Machine-learning estimates, not calculations

Cu3Au(111)/TiB(101) (FeB type) interface
functional: estimated r²SCAN+rVV10
remark: this method has passed no lab check, and failed one on pairs that react
interfacial cleavage energy: 3 J m⁻²

C15 HfMo2(110) on top of hexagonal Ti2InN(0001)
functional: estimated r²SCAN+rVV10
work of separation (WoS): 4.4 J m⁻²

trigonal PtSe2(0001) on top of monoclinic Ir4Si5(100)
functional: estimated r²SCAN+rVV10
work of separation (WoS): 1.1 J m⁻²

orthorhombic Pd2B(101) on top of hexagonal Sc5Si3(10-10)
functional: estimated r²SCAN+rVV10
work of separation (WoS): 3.4 J m⁻²

Fm-3m Ni(111) on C2/m TiO(20-1)
functional: estimated r²SCAN+rVV10
work of separation (WoS): 3.6 J m⁻²

P6/mmm ZrB2(10-11) on R-3m PtTe(0001)
functional: estimated r²SCAN+rVV10
work of separation (WoS): 1.3 J m⁻²

Pm-3m PrMg(110) on Pnnm InS(010)
functional: estimated r²SCAN+rVV10
remark: this method failed a lab check: work of separation
work of separation (WoS): 2.3 J m⁻²

Ru(0001) on MoC(10−11) (tungsten carbide structure)
functional: estimated r²SCAN+rVV10
remark: this method has passed no lab check, and failed one on pairs that react
interfacial cleavage energy: 4.7 J m⁻²